Values estimated by a neural network for real and hypothetical materials.

Task: estimate the ML-r2SCAN result for Ba8MgZn2 (space group C2/m).
Answer: estimated band-gap energy 0.00 eV

Q: What does ML-r2SCAN give for the interface between RuGa and ZnO(000-1)?
A: The interfacial energy γ is 1.30 J m⁻².